Values estimated by a neural network (not first-principles results):

cubic MgSe2(110) on a 4H-CdBr2(0001) [4H polytype] substrate by ML-r²SCAN+rVV10 (remark: this method failed a lab check) => ideal work of separation 0.20 J/m2
Mn2Ge3 (manganese germanide) (P41212) by ML-HSE06 with spin-orbit coupling where it matters, over all directions => electron effective mass 1.09 m_0
LiLaO2 (lithium lanthanum oxide) (I41/amd) by ML-DFT (r2SCAN) => modulus of elasticity in shear 38.7 GPa
In0.5Al0.5As0.5Sb0.5/In0.5625Al0.25Ga0.1875P on AlP(110) by ML-HSE06 with spin–orbit coupling (remark: this method failed a lab check) => conduction band offset Ec(In0.5625Al0.25Ga0.1875P) − Ec(In0.5Al0.5As0.5Sb0.5) 0.42 eV
PtCr2O8 (platinum chromium oxide) (C2/c) by ML-DFT (r2SCAN) => bulk modulus K 26.4 GPa
Cs2PuO2F4 (C2/m) by ML-r²SCAN+rVV10 => modulus of elasticity in shear 12.1 GPa
Pt (Fm-3m), dilute Fe solute by ML-DFT (r2SCAN) => solution energy E_sol (elemental solute reference) -1.36 eV
K3Ca2SbO6 (C2/m) by ML-hybrid DFT (HSE06) => estimated bandgap 4.53 eV
MgBe4HgI12 (magnesium beryllium mercury iodide) (P-1) by ML-hybrid DFT (HSE06) => estimated bandgap 3.19 eV
Bi2TeO6 (P21/c), antimony-for-tellurium substitution (Sb(Te)) by ML-r²SCAN with HSE06 band edges (remark: further charges may be stable) => (0/-) level relative to the valence band maximum 1.19 eV
K4LiAgAl2F12 (R3) by ML-DFT (r2SCAN) => static relative permittivity 8.7
amorphous 55SiO2–45MgO (mol%) by ML-hybrid DFT (HSE06) (remark: a learned potential made the glass) => estimated E_gap (incl. tail states) 5.43 eV
LiIr2O3 (lithium iridium oxide) (Cmmm) by ML-DFT (r2SCAN) => bulk modulus K 196 GPa
two-layer CoC2N2S2 by ML-r²SCAN+rVV10 (remark: this method failed a lab check) => W_sep 0.219 J/m2
monolayer HfSe2 on Al(111) by ML-r²SCAN+rVV10 => ideal work of separation (unrelaxed) 0.49 J/m2
Cd2SiGeAs4 (I-4) by ML-HSEsol (remark: without LO-TO splitting) => top zone-centre optical mode 389 1/cm